ML estimates for materials that may not exist (not simulated directly):

ML-r²SCAN predicts that MgRh on In2AsP(001) has an interfacial energy of -0.1 J m⁻². ML-r²SCAN+rVV10 with HSE06 band edges gives C on As's site in Na3Ba3BiAs2 (space group P-62m) (in the growth that favours it most) (remark: further charges may be stable) a midgap formation energy of 3.3 eV. ML-r²SCAN predicts that Cu3Tc deposited on amorphous ZrO2 (remark: a learned potential made the glass) has an unrelaxed W_sep of 1.3 J m⁻². ML-r²SCAN gives PtRh2B2C (space group I4/mmm) an unscreened plasma frequency of 5.1 eV. ML-r²SCAN+rVV10 with HSE06 band edges predicts that single-layer HfS2 supported on Nb(110) (remark: this method failed a lab check) has a barrier height ΦBn of 0.4 eV. ML-r²SCAN+rVV10 with HSE06 band edges predicts that a zinc-on-lithium antisite (Zn_Li) in AgLiZnMgTe4 (space group No. 82) (remark: further charges may be stable) has a transition level ε(+/0) measured from the VBM of 1.2 eV. ML-r²SCAN predicts that Ba4LaAsS4 (space group No. 87) has a r2SCAN-calculated ε_inf of 6.0. ML-HSE06 predicts that sulfur-site fluorine (F_S) in In6S7 (space group No. 11) (remark: further charges may be stable) has a transition level ε(+/0) measured from the VBM of 0.7 eV. ML-r²SCAN+rVV10 gives the Pd(001)/ZnGa2O4(001) interface (remark: this method failed a lab check) an interfacial work of separation of 1.4 J m⁻². ML-r²SCAN gives the (001) surface of Ba3PO2N2H (space group Pnma) a γ_surf of 0.5 J m⁻². ML-HSE06 predicts that Sb4S3I2 (space group No. 62) has an estimated bandgap energy of 1.7 eV. ML-r²SCAN+rVV10 predicts that the MgCl2 homobilayer (parent space group 164) (remark: this method failed a lab check) has a work of adhesion of 0.17 J m⁻². ML-r²SCAN with HSE06 band edges predicts that oxygen-site chlorine (Cl_O) in MgGeO3 (space group No. 63) (in the growth regime where the defect forms most readily) (remark: further charges may be stable) has a midgap formation energy of 2.5 eV. ML-r²SCAN predicts that Na6InBO6 (space group P21/c) has an optical permittivity ε_opt of 2.7. ML-r²SCAN gives SrAl3 (space group No. 59) an estimated bandgap energy of 0.0 eV. ML-r²SCAN gives Er2Zn3Ga2Ru3 (0001) (space group No. 166) a work function Φ of 4.1 eV.